{"compound": "BaF2(111)–Au(001) interface", "method": "ML-r2SCAN+rVV10 with HSE06 band edges", "electron barrier height [eV]": 4.36}
{"compound": "Ca-ended CaSnO3(010)–CuZn(110) interface", "method": "ML-r2SCAN+rVV10 with HSE06 band edges", "electron barrier height [eV]": 0.76}